# Surrogate-model predictions (not simulated directly)

## cubic CuI(110)/NaCl-type NaI(100) interface
ML-r2SCAN+rVV10 results
remark: this method failed a lab check
work of separation: 0.15 J/m²

## hexagonal ScB2(10-11)/tetragonal CuGaS2(110) interface, fit 2
ML-r2SCAN+rVV10 results
remark: this method failed a lab check
work of separation: 1.72 J/m²

## cubic AcH2(110)/cuprite Cu2O(111) interface
ML-r2SCAN+rVV10 results
remark: this method failed a lab check
work of separation: 2.34 J/m²

## rhombohedral BaGeF6(11-20)/chalcopyrite CuBS2(110) interface
ML-r2SCAN+rVV10 results
remark: this method failed a lab check
work of separation: 0.22 J/m²

## hexagonal BaAg5(11-21)/cubic GaN(110) interface
ML-r2SCAN+rVV10 results
remark: this method failed a lab check
work of separation: 1.42 J/m²

## cubic C(110)/cubic Li2Te(110) interface
ML-r2SCAN+rVV10 results
remark: this method failed a lab check
work of separation: 1.16 J/m²

## cubic Cs2TeBr6(100)/cubic AuZn(100) interface
ML-r2SCAN+rVV10 results
remark: this method failed a lab check
work of separation: 0.39 J/m²

## B2 YbIn(111)/monoclinic As2S3(010) interface
ML-r2SCAN+rVV10 results
remark: this method failed a lab check
work of separation: 2.14 J/m²

## Pm-3m ScRh3(110) on Fm-3m Co2MnGa(111)
ML-r2SCAN+rVV10 results
remark: this method failed a lab check
work of separation: 5.26 J/m²

## monoclinic MoO2(10-1)/hexagonal BaAgSb(0001) interface, fit 2
ML-r2SCAN+rVV10 results
remark: this method failed a lab check
work of separation: 0.97 J/m²

## cubic VN(100)/ζ-Fe2N-type W2C(010) interface, fit 3
ML-r2SCAN+rVV10 results
remark: this method failed a lab check
work of separation: 3.80 J/m²

## I4/mcm Mo2B(101) on Pm-3m LaZn(100)
ML-r2SCAN+rVV10 results
remark: this method failed a lab check
work of separation: 3.60 J/m²

## body-centered cubic Li(110)/orthorhombic MgSiN2(010) interface
ML-r2SCAN+rVV10 results
remark: this method failed a lab check
work of separation: 1.64 J/m²

## P63/mmc BaAgSb(10-12) on Fm-3m RbH(100)
ML-r2SCAN+rVV10 results
remark: this method failed a lab check
work of separation: 0.50 J/m²

## orthorhombic Sr2Si(010)/MgCu2-type HfMo2(111) interface
ML-r2SCAN+rVV10 results
remark: this method failed a lab check
work of separation: 2.78 J/m²

## rhombohedral PdCoO2(01-12)/body-centered cubic W(100) interface, fit 4
ML-r2SCAN+rVV10 results
remark: this method failed a lab check
work of separation: 3.95 J/m²

## Fm-3m KCl(100) on Pn-3m Cu2O(110)
ML-r2SCAN+rVV10 results
remark: this method failed a lab check
work of separation: 0.76 J/m²

## hexagonal Sm(0001)/hexagonal MoTe2(0001) interface
ML-r2SCAN+rVV10 results
remark: this method failed a lab check
work of separation: 1.31 J/m²

## β-ZrMo2O8(20-1)/cubic Xe(111) interface
ML-r2SCAN+rVV10 results
remark: this method failed a lab check
work of separation: 0.16 J/m²

## Pnma PdSi(111) on I4/mmm ZrH2(101)
ML-r2SCAN+rVV10 results
remark: this method failed a lab check
work of separation: 2.39 J/m²

## P-3m1 La2O2S(0001) on R-3c AlF3(10-14)
ML-r2SCAN+rVV10 results
remark: this method failed a lab check
work of separation: 1.26 J/m²

## trigonal Co2AlSi2(01-11)/tetragonal Pb2ZrTiO6(110) [perovskite (100)] interface
ML-r2SCAN+rVV10 results
remark: this method failed a lab check
work of separation: 1.71 J/m²

## Fm-3m SnF3(110) on F-43m InP(111)A, fit 2
ML-r2SCAN+rVV10 results
remark: this method failed a lab check
work of separation: 0.76 J/m²

## R-3m Bi2Se3(0001) on Ia-3 Y2O3(110)
ML-r2SCAN+rVV10 results
remark: this method failed a lab check
work of separation: 0.40 J/m²

## TiSi2(001) [Cmcm]/tetragonal Ti2N(210) interface
ML-r2SCAN+rVV10 results
remark: this method failed a lab check
work of separation: 3.40 J/m²

## triclinic Te3SeO8(001)/cubic BaSnO3(110) interface, fit 2
ML-r2SCAN+rVV10 results
remark: this method failed a lab check
work of separation: 0.66 J/m²

## cubic ScSe(100)/hexagonal HfB2(10-11) interface
ML-r2SCAN+rVV10 results
remark: this method failed a lab check
work of separation: 1.83 J/m²

## Pm-3m LaPb3(110) on P-4m2 AlGaAs2(100) [zincblende (110)]
ML-r2SCAN+rVV10 results
remark: this method failed a lab check
work of separation: 1.05 J/m²

## orthorhombic LaYO3(100)/NaCl-type TmN(100) interface
ML-r2SCAN+rVV10 results
remark: this method failed a lab check
work of separation: 1.11 J/m²

## hexagonal YGa2(10-11)/hexagonal Hf(0001) interface
ML-r2SCAN+rVV10 results
remark: this method failed a lab check
work of separation: 3.03 J/m²

## rhombohedral ZnGeO3(0001)/trigonal CaSb2O6(10-11) interface
ML-r2SCAN+rVV10 results
remark: this method failed a lab check
work of separation: 0.97 J/m²

## cubic ZnSe(110)/β-Mn-type Mo3Al2C(110) interface
ML-r2SCAN+rVV10 results
remark: this method failed a lab check
work of separation: 1.63 J/m²